ML estimates for materials that may not exist

[ML-r²SCAN] Cu3Re–amorphous ZrO2 interface (remark: a learned potential made the glass; this method failed a lab check): eWF = 4.06 eV
[ML-r2SCAN, quasi-harmonic to first order] Ti4InHgPdRh (P4/mmm): r²SCAN orientation-averaged coefficient of linear thermal expansion at 300 K = 10.8 10⁻⁶/K
[ML-r²SCAN] hexagonal close-packed Mo, single indium impurity atom: heat of solution ΔH_sol from the pure element = 0.86 eV
[ML-r²SCAN] bcc Cu, single manganese impurity atom: heat of solution ΔH_sol from the pure element = 0.15 eV
[ML-HSE] MgHg8Zn3S12 (Fmm2), vacancy on the zinc sublattice (remark: further charges may be stable): ε(0/+) − E_v = 0.63 eV
[ML-r²SCAN] crystalline ScVN2–amorphous ZrO2 interface, with 4.5 interfacial O atoms per nm² (remark: a learned potential made the glass; this method failed a lab check): eWF = 4.50 eV
[ML-r²SCAN] SrGd3Ti6Pt4 (Amm2): shear modulus = 36.8 GPa
[ML-r2SCAN+rVV10] AlGa15Fe2O27 (Ibam): E_form = -2.15 eV per atom
[ML-r2SCAN+U] LiCuFeYO4 (P3m1): compression modulus = 122 GPa
[ML-r²SCAN] BiAsO4 (P21/c) (remark: without LO-TO splitting): highest optical phonon frequency at Γ = 865 1/cm
[ML-r2SCAN+rVV10] KLaZnSe3 (Cmcm): m_h = 1.17 m0
[ML-HSE] Cs8HgBi4Pb4Au6 (P3m1), vacancy on the cesium sublattice (remark: further charges may be stable): ε(-/0) − E_v = 0.10 eV
[ML-HSE] BaAlTaO5 (C2/c): E_form = -3.13 eV per atom
[ML-r2SCAN+rVV10 with HSE06 band edges] Tl(0001)/monolayer ZrS2 (remark: this method failed a lab check): electron barrier height = 0.28 eV
[ML-r2SCAN with HSE06 band edges] ZnSiAsP (Cc), ruthenium atom occupying a zinc lattice site (remark: further charges may be stable): ε(-/0) − E_v = 1.28 eV
[ML-HSE] CaB4S7 (Pmn2_1), lithium atom occupying a calcium lattice site (remark: further charges may be stable): ε(-/0) − E_v = 0.38 eV